Machine-learning estimates for real and hypothetical materials.

The (0001) surface of RhIr3B4 [P63/m] was studied in ML-r²SCAN, where its mean tensile surface stress (τ11 + τ22)/2 equals 2.76 N/m.